Learned estimates of DFT results for possibly hypothetical materials:

a-Ga0.55Sn0.25Mg0.2O1.53 by ML-r²SCAN (remark: a learned potential made the glass) -> zero-frequency dielectric constant 12.3
CuZn(110)/rhombohedral trifluoride-type AlF3(01−12) by ML-r²SCAN+rVV10 with HSE06 band edges -> n-type barrier height 1.95 eV
a-Si0.55B0.28Ba0.17O1.69 by ML-r²SCAN with HSE06's shift (remark: a learned potential made the glass; this method failed a lab check) -> predicted Tauc band gap 6.69 eV
tetragonal O3SnTi (space group I4/m) by ML-HSE -> predicted band gap 2.34 eV
Fm-3m ZrO2(111) on P63mc AlN(10-10) by ML-r²SCAN+rVV10 with HSE06 band edges -> band offset VBM(film) − VBM(substrate) -1.11 eV
triclinic F2H10N11O2 (space group P-1) by ML-r²SCAN+rVV10 -> effective hole mass 14.8 m_e
a-Al0.48Zr0.29B0.12K0.11O1.54 by ML-r²SCAN with HSE06's shift (remark: a learned potential made the glass; this method failed a lab check) -> predicted Tauc band gap 5.54 eV
AlZr on amorphous Al2O3 by ML-r²SCAN (remark: a learned potential made the glass; this method failed a lab check) -> effective work function (EWF) 3.72 eV